compound	symmetry	method	remark	estimated energy band gap [eV]
ZnSiMoO6	Pbcn	ML-HSE06	-	3.7
RuK2Br5F	I4mm	ML-HSE06	-	1.7
MnPr2BaS5	I4/mcm	ML-HSE06	4f levels left out	2.1
OsW7Pb8O32	P1	ML-G0W0 with spin-orbit coupling	-	2.0
C26H46O4	P-1	ML-HSE06	-	4.9
GaAl2NaRb4Se7	P4/mcc	ML-HSEsol	-	3.1
PaInNaBr6	P-31c	ML-HSE06	-	3.2
SrCaAg2Rh2F12	P21/m	ML-HSE06	-	3.5
MoLu2O6	C2/c	ML-HSE06	-	3.2
BiSr2Ba2SbTe	P212121	ML-HSE06	-	1.5
Tl2YbSr2RbF9	Pm-3m	ML-HSE06	-	0.7
CaMgH4	Pm	ML-HSE06	-	3.9